Estimates, from a fitted model

ML-estimated elastic stiffness c_11 [GPa]
Cu1 H2 is 90
Sm2Ga9SrGe2 is 110
PbMg0.15Nb0.85O3 is 150
Br1.4N0.6O5 is 37
Cu₀.₉₆Au₀.₀₄ is 170
Sb₀.₈Bi₀.₂ is 90
Mo3 Sb4 Te3 is 160
Cu2.9492Al0.8906O0.0182Be0.142 is 150
Nb₀.₈₇Se₀.₆₄B₁.₃₆ is 350
Mg2Sn0.9Ge0.1 is 90
F4 Mn1 is 54
Cd1 H3 K1 is 44
Br1 Cl1 Sr1 is 62
Er2Cu4Au is 150
S4 Se1 Zr1 is 90
Tb2Ti2S7 is 130